ML-r2SCAN with HSE06 band edges predicts that N vacancy in Li6NI3 [Ibca] (in the growth that favours it most) (remark: further charges may be stable) has a formation energy ΔE_f with the Fermi level at the center of the bandgap of 0.60 eV. ML-r2SCAN+rVV10 with HSE06 band edges gives C on S's site in As2Se2S [C2/m] (in the growth that favours it most) (remark: further charges may be stable) a formation energy ΔE_f with the Fermi level at the center of the bandgap of 2.92 eV. ML-r2SCAN+rVV10 with HSE06 band edges gives the point defect C(Rb) in RbCeTeS [R3m] (optimal growth conditions for forming the defect) (remark: further charges may be stable) a formation energy ΔE_f with the Fermi level at the center of the bandgap of 3.34 eV. ML-r2SCAN with HSE06 band edges gives the point defect Vac(N) in ordered Ga0.25In0.75N [P-1] (optimal growth conditions for forming the defect) (remark: further charges may be stable) a formation energy ΔE_f with the Fermi level at the center of the bandgap of -0.08 eV. ML-r2SCAN with HSE06 band edges predicts that the point defect Au(S) in distorted perovskite calcium hafnium sulfide (optimal growth conditions for forming the defect) (remark: further charges may be stable) has a formation energy ΔE_f with the Fermi level at the center of the bandgap of 1.72 eV. ML-r2SCAN+rVV10 with HSE06 band edges gives the point defect F(S) in gallium(II) sulfide [P63/mmc] (optimal growth conditions for forming the defect) (remark: further charges may be stable) a formation energy ΔE_f with the Fermi level at the center of the bandgap of 1.66 eV. an ML model of the study of a defect (r2SCAN+rVV10, against HSE06's band edges) predicts that the point defect H(i) in ordered GeTe0.5Se0.5 [Pm] (remark: further charges may be stable) has a defect formation energy E_f (E_F at midgap, most favorable chemical potentials) of 1.33 eV. ML-r2SCAN+rVV10 with HSE06 band edges predicts that the point defect P(i) in ScAl7P8 [P-4m2] (optimal growth conditions for forming the defect) (remark: further charges may be stable) has a formation energy ΔE_f with the Fermi level at the center of the bandgap of 2.61 eV.